Source of all values: a machine-learned model estimating the named method's output, not calculations or measurements. Some random noise has been added.

The table lists the ML-estimated HSE06 binding energy (drop in energy from two distant neutral defects to one neutral pair) for Al2O3 (R-3c) containing the Hf interstitial and an extra vanadium atom between lattice sites as nearest neighbours as 0.9 eV.
Evaluating the neutral binding energy (referenced to the two isolated neutral defects, positive if pairing is favoured) for an extra Cl atom between lattice sites immediately neighbouring Ca substituting for Sc in Sc2O3 with ML-estimated HSE06 gives 1.0 eV.
The ML-estimated HSE06 result for the defect-pair binding energy of the 1NN complex of one Ni atom in place of a host In atom with an extra Mo atom between lattice sites in InP (remark: all defects neutral) is 2.12 eV.
Estimated pairwise binding energy for interstitial Pd as a nearest neighbour of Fe substituting for Si in SiC (P63mc) (remark: all defects neutral) (ML-estimated HSE06): 4.2 eV.
At the ML-estimated HSE06 level, the complex binding energy (sum of the two neutral formation energies minus that of the neutral pair) for the N_P substitutional defect paired with Cl substituting for P at nearest-neighbour distance in zinc-blende GaP is 0.9 eV.
For reference, the ML-estimated HSE06 pairwise binding energy for an extra Mo atom on the monolayer and C occupying one Mo site in adjacent positions in the monolayer MoSe2 lattice (remark: all defects neutral) is 5.67 eV.
In ML-estimated HSE06, the neutral-pair binding energy associated with the 1NN complex of an interstitial Ti atom with Br substituting for O in TiO2 (I41/amd) is -0.51 eV.
With exchange and correlation described by ML-estimated HSE06, the complex binding energy (sum of the two neutral formation energies minus that of the neutral pair) for a complex of the F-on-Mo substitution and an added Na atom on top of the layer at nearest-neighbour separation in monolayer MoTe2 is about 1.9 eV.
Based on ML-estimated HSE06, the pair binding energy (neutral charge states, negative if unbound) for the As-on-Ge substitution and a vacant Ge site side by side in GeO2 (P3121) is estimated at about 4.6 eV.
The binding energy (separated minus paired, all defects neutral) for the 1NN complex of an interstitial Mo atom with Ag occupying one B site in bulk hexagonal BN, according to ML-estimated HSE06, is 6.1 eV.
What does ML-estimated HSE06 give for the neutral complex binding energy of the S_O substitutional defect and the S_i defect in adjacent positions in the Al2O3 (C2/m) lattice? -0.37 eV.
The ML-estimated HSE06 data give the neutral-pair binding energy (positive when the pair is more stable than its separate neutral parts) for the nearest-neighbour configuration of one O atom in place of a host S atom and one H atom adsorbed on the sheet in monolayer WS2 as 1.2 eV.
ML-estimated HSE06 predicts the pair binding strength (energy by which the neutral pair lies below its separate neutral constituents) for Sr substituting for Be adjacent to the Br_O substitutional defect in BeO (P63mc) to be about -0.70 eV.
According to ML-estimated HSE06, the binding energy (separated minus paired, all defects neutral) for substitutional Bi on the Hf site adjacent to one B atom in an interstitial position in polar orthorhombic HfO2 equals 2.5 eV.
